Crystal; Symmetry; Method; Predicted band gap [eV]
ordered In2Se0.5Te2.5; Pmmn; ML-DFT (r2SCAN); 0.03